Compound  Space group  Functional  Highest LO frequency of the IR-active modes [1/cm]
Mn3CuGeBr8F2  C2/m  ML-r2SCAN+rVV10 and HSE06  388